Estimates from a network trained on simulations for materials that may not exist

Calculations on the Ba4MgF10(110) surface in #87 (from the bulk band edges) with ML-HSE06 yield an ionization energy of 8.04 eV.

Calculations on the LaSc5N6(10-1) surface in #12 (from the bulk band edges) with ML-r2SCAN yield an ionization energy of 3.26 eV.

Calculations on a (001)-oriented surface of yttrium fluorosulfide (YSF) in #11 (from the bulk band edges) with ML-HSE06 yield an ionization energy of 7.35 eV.

With ML-HSE06, we obtain for the (011) surface of SrLa2O6 in Fddd (from the bulk band edges) an ionization energy of 5.70 eV.

Calculations on the (010) surface of Rb2WOF6 in Cm (from the bulk band edges) with ML-r2SCAN+U yield an ionization energy of 8.16 eV.

With ML-r2SCAN, we obtain for the SrCaGa4O8(110) surface in #44 (from the bulk band edges) an ionization energy of 7.04 eV.

Calculations on the (110) surface of CH3CeO7S in P41 (from the bulk band edges) with ML-r2SCAN yield an ionization energy of 5.42 eV.

With ML-HSE06, we obtain for the MnCr2O8(001) surface in #12 (from the bulk band edges) an ionization energy of 9.56 eV.

With ML-HSE06, we obtain for the Sr3Ta6Si4O26(10-10) surface in #189 (from the bulk band edges) an ionization energy of 8.88 eV.

With ML-HSE06, we obtain for the Ba3Nb2O8(001) surface in #11 (from the bulk band edges) an ionization energy of 5.70 eV.

With ML-r2SCAN+rVV10, we obtain for the ReSe2Cl12(110) surface in #43 (from the bulk band edges) an ionization energy of 6.96 eV.

Calculations on the CaGe2B2O8(100) surface in #2 (from the bulk band edges) with ML-HSE06 yield an ionization energy of 8.78 eV.

Calculations on the La2OSBr2(10-10) surface in #166 (from the bulk band edges) with ML-HSE06 yield an ionization energy of 6.94 eV.

With ML-HSE06, we obtain for the ZnSnP14(100) surface in #62 (from the bulk band edges) an ionization energy of 5.51 eV.

Calculations on the AlIrS(110) surface in #198 (from the bulk band edges) with ML-HSE06 yield an ionization energy of 5.43 eV.

Calculations on the BaW4Se9(100) surface in #13 (from the bulk band edges) with ML-HSE06 yield an ionization energy of 4.31 eV.

With ML-r2SCAN, we obtain for the (110) surface of ZnAl2ZrN4 in Pc (from the bulk band edges) an ionization energy of 5.20 eV.

With ML-r2SCAN+rVV10, we obtain for the Ca2SnGeS4(11-20) surface in #144 (from the bulk band edges) an ionization energy of 4.42 eV.

With ML-r2SCAN+rVV10, we obtain for the Mg2Cd3TeSe4(1110) surface in #119 (from the bulk band edges) an ionization energy of 5.72 eV.

Calculations on the Mg2NbN3(010) surface in #37 (from the bulk band edges) with ML-r2SCAN yield an ionization energy of 4.85 eV.

Calculations on the (110) surface of Cd7MnTe8 in F-43m (from the bulk band edges) with ML-r2SCAN+rVV10 yield an ionization energy of 5.56 eV.

With ML-r2SCAN, we obtain for the (201) surface of La3NS3 in Pnma (from the bulk band edges) an ionization energy of 4.77 eV.

With ML-HSE06, we obtain for the Cs2Pt(CN)4(001) surface in #74 (from the bulk band edges) an ionization energy of 6.47 eV.

Calculations on the HfZr2Cd3P6O24(010) surface in #66 (from the bulk band edges) with ML-r2SCAN yield an ionization energy of 8.16 eV.